Estimates from a network trained on simulations (not first-principles results):

According to ML-r²SCAN+rVV10, triclinic C10H10F6N2PPd (P-1, no. 2) has an estimated band gap of 2.30 eV. According to ML-r²SCAN+U, monoclinic Li4MnO6Pt (C2, no. 5) has an estimated band gap of 2.04 eV.